Pt-Zn compound PtZn₃ (Pm3̄n) by ML-DFT-r2SCAN → electrical resistivity at 300 K 15.7 uOhm cm
ScMoC₂ (scandium molybdenum carbide) (R3̄m) by ML-DFT-r2SCAN → electrical resistivity at 300 K 76 uOhm cm